Properties predicted by machine learning for materials that may not exist:

We ran ML-r2SCAN+rVV10 on amorphous Zr0.78La0.12Hf0.1O1.94 (remark: a learned potential made the glass) and found that its ΔE_f is -3.7 eV/atom.